crystal, symmetry, case, method, remark, result
MgAl3As3Te, Pmn21, -, ML-r2SCANh, -, predicted Eg^SOC 2.34 eV
La3CuSnSe7 (lanthanum copper tin selenide), P63, Nb incorporated on the Sn sublattice, ML-r2SCAN+rVV10 with HSE06 band edges, further charges may be stable, (+/0) defect level below the bottom of the conduction band 0.99 eV
La4IrGe2 (lanthanum iridium germanide), C2/m, -, ML-DFT-r2SCAN, -, single-crystal elastic constant C12 41 GPa
BaAu2Cu2, Cmc21, -, ML-r2SCAN+rVV10, -, imaginary part of the interband dielectric function at 1.5 eV 20.3
Tb2Sn2Se7 (terbium tin selenide), P-1, "(01-1) surface, from the bulk band edges", ML-DFT-r2SCAN, 4f levels left out, electron affinity χ 4.76 eV
LaZnSb2 (lanthanum zinc antimonide), P4/nmm, -, ML-r2SCAN+rVV10, -, single-crystal elastic constant C12 49 GPa
Zr2GaGe3, Amm2, -, ML-DFT-r2SCAN, -, imaginary part of the interband dielectric function at 2 eV 23.2
Rb6Si5Ge4Rh2O28, C2/m, -, ML-DFT-r2SCAN, -, ionic contribution to the dielectric constant 4.8